{"formula": "amorphous K56Hf44 oxide", "xc": "ML-r²SCAN+rVV10", "remark": "a learned potential made the glass", "E_form [eV per atom]": -3.0}